Calculated results with some random noise added

We ran approximate r2SCAN on diffusion of interstitial vanadium in trisilicon tetranitride (#176) (β-phase, charge state +2, unpaired electrons: 3) and found that its Em along [0 0 1] is 0.99 eV.
We ran approximate r2SCAN on diffusion of O-site C via O vacancies in magnesia (#225) (rock-salt, charge state -2) and found that its migration barrier for 3D diffusion is 4.99 eV.
We ran approximate r2SCAN on diffusion of Ta-site Mo via Ta vacancies in tantalum mononitride (#187) (WC-type) and found that its energy barrier for migration within the (0 0 1) plane is 3.7 eV.
When As migration by the vacancy mechanism in TiN (Fm-3m) (rock-salt, on N's site, paired with a vacancy of N) is calculated with approximate r2SCAN, the migration barrier for 3D diffusion is 3.48 eV.
When diffusion of Ta-site Mg via Ta vacancies in tantalum monocarbide (#225) (rock-salt) is calculated with approximate r2SCAN (remark: The lowest form has the vacancy as far from the guest as the definition allows, so they may repel, and be kept together only by the definition), the migration barrier for 3D diffusion is 5.25 eV.
When Ge migration by the interstitial mechanism in GaP (F-43m) (zinc-blende, charge +2) is calculated with approximate r2SCAN, the migration barrier for 3D diffusion is 1.28 eV.
When Br migration by the interstitial mechanism in GaAs (F-43m) (zinc-blende, charge +1) is calculated with approximate r2SCAN, the migration barrier for 3D diffusion is 1.15 eV.
When diffusion of interstitial W in germanium (#227) (diamond-cubic, charge state 0) is calculated with approximate r2SCAN (remark: At the highest saddle the closed shell isn't the lowest electronic state; If the spin changes on the way, to 2 unpaired electrons, the barrier in r2SCAN in the smaller cell could be as low as 0.76 eV; If the spin changes on the way, to 4 unpaired electrons, the barrier in r2SCAN in the smaller cell could be as low as 0.84 eV), the migration barrier for 3D diffusion is 0.92 eV.
We ran approximate r2SCAN on diffusion of interstitial F in boron monoarsenide (#216) (zinc-blende, charge state +1) (remark: At the lowest form or the saddle a carrier is only weakly bound, and spreads over much of the supercell; The program warned of excitonic_instability at the lowest form or on the highest hop, so an electronic state may not be the lowest) and found that its migration barrier for 3D diffusion is 2.14 eV.
We ran approximate HSE06 on B migration by the interstitial mechanism in ZrO2 (P21/c) (monoclinic, charge +3) and found that its Em along [0 0 1] is 0.73 eV.
When diffusion of interstitial C in yttrium oxide fluoride (#166) (rhombohedral, charge state -2) is calculated with approximate r2SCAN (remark: At the highest saddle the closed shell isn't the lowest electronic state), the energy barrier for migration within the (0 0 1) plane is 2.63 eV.
We ran approximate HSE06 on diffusion of Si-site Sn via Si vacancies in carborundum (#186) (4H, charge state 0, unpaired electrons: 2) and found that its energy barrier for migration within the (0 0 1) plane is 5.88 eV.
We ran approximate r2SCAN on Si migration by the interstitial mechanism in Al2O3 (C2/m) (θ-phase, charge 0) and found that its Em along [0 1 0] is 0.29 eV.
We ran approximate r2SCAN on diffusion of interstitial Zr in gallium(III) antimonide (#216) (zinc-blende, charge state +1, unpaired electrons: 3) (remark: If the spin changes on the way, to 1 unpaired electrons, the barrier in r2SCAN could be as low as 1.47 eV) and found that its migration barrier for 3D diffusion is 2.18 eV.
When diffusion of interstitial Al in lanthanum(III) oxide (#164) (hexagonal, charge state +1) is calculated with approximate r2SCAN (remark: The lowest form's or the saddle's largest moves, in the smaller cell and then in HSE06, add up to over 0.8 Å, so HSE06's value is less sure), the energy barrier for migration within the (0 0 1) plane is 1.31 eV.
When Mn migration by the interstitial mechanism in AlAs (F-43m) (zinc-blende, charge +2, unpaired electrons: 5) is calculated with approximate r2SCAN, the migration barrier for 3D diffusion is 0.89 eV.
We ran approximate HSE06 on diffusion of O-site C via O vacancies in stannic oxide (#136) (rutile, charge state 0, unpaired electrons: 2) (remark: At the lowest form or the saddle a carrier is only weakly bound, and spreads over much of the supercell) and found that its Em along [0 0 1] is 2.62 eV.
We ran approximate r2SCAN on diffusion of interstitial Mn in ordered In₀.₅Ga₀.₅As (#115) (ordered zinc-blende, charge state +2, unpaired electrons: 5) and found that its energy barrier for migration within the (0 0 1) plane is 0.98 eV.